Wherever a method is named below, the value is a machine-learned estimate of what it would give, not a calculation or measurement. Some random noise has been added.

With exchange and correlation described by ML-HSE06, the binding energy Eb for neutral defects (> 0 is attractive) for N on Ge's site next to interstitial Cu in diamond-cubic Ge (Fd-3m) is 1.6 eV.
Question: For the PN2V cluster in Ge (remark: all defects neutral), what is the cumulative binding energy in ML-HSE06? Answer: 5.1 eV.
For a system consisting of a single TeMg3V defect in diamond cubic Si (Fd-3m, cubic), the ML-HSE06 total complex binding energy (summed formation energies of the neutral constituents minus that of the neutral cluster) is 7.57 eV.
ML-HSE06 binding energy (positive if they attract) (between neutral defects) for Cl on Si's site next to interstitial Pd in diamond cubic Si (Fd-3m): 1.73 eV.
At the ML-HSE06 level, the attachment energy (one extra neutral interstitial joining a neutral cluster, positive if bound) for the defect in diamond-cubic Ge (Fd-3m) made by adding one Nb atom in an interstitial position to a dopant-vacancy complex of composition P3V is 3.2 eV.
